Estimates, from a fitted model

# ML-estimated unit-cell parameter c [Å]; ML-estimated volume per atom [Å³ per atom]; ML-estimated melting temperature [K]; ML-estimated enthalpy of formation [eV/atom]
tetragonal Sr1.99Ba0.01Cu3Se2O2 (I4/mmm), 18.1 16.84 1428 -1.5
Pd5RhSi (P4/mmm), 7.7 14.36 1504 -0.35
tetragonal CeMg0.7Si1.3 (I41/amd), 9.4 22.5 1659 -0.68
hexagonal CrAs0.7Sb0.3 (P63/mmc), 7.3 16.76 1400 -0.21
rhombohedral NaCoS2 (R-3m), 19.1 16.95 1312 -0.8
trigonal Na2BaCo(ClO4)2 (P-3m1), 11.0 14.23 862 -1.2
trigonal Rb2IrW3O12 (P31c), 9.4 15.04 1230 -2.0
rhombohedral Ca3Ga2Te6 (R-3m), 16.0 31.9 1149 -1.1
rhombohedral YMo6Se8 (R-3), 11.7 20.3 1585 -0.80
Ge0.68Sn0.32Bi2Te4 (R-3m), 38.2 31.6 818 -0.23
tetragonal KTlMnS2 (I4/mmm), 12.8 26.1 1107 -1.0
tetragonal Ca2ZnTi2O7 (P-421m), 6.0 11.93 1672 -3.1
trigonal CaSb2Sn2 (P-3m1), 13.2 30.1 1031 -0.43
YbIr1.6Ni0.4Ge2 (I4/mmm), 9.3 16.83 1691 -0.72
rhombohedral Cu3NS3Cl (R3m), 10.8 17.61 812 -0.14
K2MoBr6 (P-31m), 10.4 31.1 770 -1.3